Machine-learning estimates, not calculations

## diamond cubic Si [Fd-3m], Pd on Si's site next to interstitial C
surrogate HSE06 results
remark: shallow levels aren't counted
(0/-) defect level above the top of the valence band: 0.75 eV

## monoclinic ZrO2 [P21/c], beryllium-hafnium pair (Be_{i}–Hf_{Zr})
ML-predicted HSE06 results
pairing energy for Fermi level at the host's own trapped hole's level (energy cost of separating the pair): 0.04 eV

## rock-salt MgO, nitrogen-indium pair (N_{i}–In_{Mg})
ML-predicted HSE06 results
remark: shallow levels aren't counted
(0/-) defect level above the top of the valence band: 6.27 eV

## c-BN, nickel-hydrogen pair (Ni_{i}–H_{i})
ML-HSE06 results
pairing energy for (H_{i}–Ni_{i})•• from H_{i}• + Ni_{i}• (energy cost of separating the pair): -0.47 eV

## ZB InP, nickel-boron pair (Ni_{i}–B_{In})
ML-HSE06 results
pairing energy for (B_{In}–Ni_{i})× from B_{In}× + Ni_{i}× (energy cost of separating the pair): 0.27 eV

## monoclinic HfO2, nitrogen-bromine pair (N_{i}–Br_{O})
estimated HSE06 results
pairing energy for Fermi energy at mid-gap (energy cost of separating the pair): 0.51 eV

## 4H-SiC [P63mc], F on C's site next to interstitial K
ML-estimated HSE06 results
remark: shallow levels aren't counted
(+/0) defect level above the top of the valence band: 2.34 eV

## quartz-type GeO2, silicon-aluminum pair (Si_{Ge}–Al_{Ge})
ML-HSE06 results
pairing energy for (Al_{Ge}–Si_{Ge})× from Al_{Ge}× + Si_{Ge}× (energy cost of separating the pair): 0.17 eV

## tetragonal SnO [P4/nmm], migration of the S_{O}–v_{O} pair, 2+ charge state
ML-predicted HSE06 results
migration barrier: 1.87 eV

## Si2N2O [Cmc21], selenium-sodium pair (Se_{N}–Na_{Si})
ML-HSE06 results
pairing energy for (Na_{Si}–Se_{N})′′ from Na_{Si}′′′ + Se_{N}• (energy cost of separating the pair): 2.99 eV

## zinc-blende CdTe, copper-bromine pair (Cu_{i}–Br_{Te})
ML-HSE06 results
pairing energy for Fermi energy at mid-gap (energy cost of separating the pair): -0.21 eV

## β-Si3N4, zirconium-hafnium pair (Zr_{Si}–Hf_{Si})
ML-predicted HSE06 results
remark: shallow levels aren't counted
(0/-) defect level above the top of the valence band: 4.07 eV